# Approximate values from a learned model (not simulated directly)

the thallium arsenic selenide (010) surface (Cm) was studied in ML-r2SCAN+rVV10, where its specific surface energy equals 0.33 J m⁻².
the Al1 Au1 O6 W1 (001) surface (Cm) was studied in ML-DFT-r2SCAN, where its specific surface energy equals 0.63 J m⁻².
Within ML-r2SCAN+rVV10, the Al2 C1 Nb3 (111) surface (P4₁32) is found to have a specific surface energy of 2.72 J m⁻².
the Sb1 Sc2 Te3 (001) surface (P4̄m2) was studied in ML-r2SCAN+rVV10, where its specific surface energy equals 0.41 J m⁻².
Within ML-DFT-r2SCAN, the Pt2 Ta1 (001) surface (Immm) is found to have a specific surface energy of 2.41 J m⁻².
Within ML-r2SCAN+rVV10, the Cr1 O4 V1 (101) surface (I4₁/amd) is found to have a specific surface energy of 1.05 J m⁻².
Within ML-DFT-r2SCAN, the (110) surface of VRh2Ir (Ama2) is found to have a specific surface energy of 2.86 J m⁻².
the In2 Li1 Ti1 (001) surface (P4/mmm) was studied in ML-DFT-r2SCAN, where its specific surface energy equals 0.84 J m⁻².
the Cu1 O4 Ti1 Zn1 (001) surface (Imma) was studied in ML-r2SCAN+U+rVV10, where its specific surface energy equals 1.28 J m⁻².
Within ML-DFT-r2SCAN, the In1 Pt6 Y1 (331) surface (Fm3̄m) is found to have a specific surface energy of 1.73 J m⁻².
Within ML-DFT-r2SCAN, the Al1 Ca3 N2 (101) surface (Pnma) is found to have a specific surface energy of 0.72 J m⁻².
Within ML-DFT-r2SCAN, the Gd1 Pd1 (100) surface (Pm3̄m) is found to have a specific surface energy of 1.32 J m⁻².
Within ML-DFT-r2SCAN, the Mo1 Nb3 (102) surface (P4/mmm) is found to have a specific surface energy of 2.61 J m⁻².
Within ML-DFT-r2SCAN, the Ba2 Pt1 Se1 (110) surface (Fm3̄m) is found to have a specific surface energy of 0.43 J m⁻².
Within ML-r2SCAN+rVV10, the Al5 Mn1 Te8 (210) surface (P4̄) is found to have a specific surface energy of 0.50 J m⁻².
Within ML-r2SCAN+rVV10, the O11 Sr6 Ta2 (112̄) surface (P1) is found to have a specific surface energy of 1.18 J m⁻².